Values estimated by a neural network for real and hypothetical materials.

ML-r²SCAN+U gives AlNbW$_{2}$O$_{8}$ [P2/c] an effective hole mass of 5.4 m_e.